Machine-learning estimates, not calculations

F<sub>O</sub>-Mn<sub>i</sub> in rutile GeO<sub>2</sub> (space group P4<sub>2</sub>/mnm) was studied in ML-hybrid DFT (HSE06) (remark: shallow levels aren't counted), where its charge-state transition level (5+/4+) referenced to the VBM equals 0.2 eV.
Mg<sub>In</sub>-O<sub>i</sub> in bixbyite In<sub>2</sub>O<sub>3</sub> was studied in surrogate hybrid DFT (HSE06) (remark: shallow levels aren't counted), where its charge-state transition level (0/1-) referenced to the VBM equals 1.71 eV.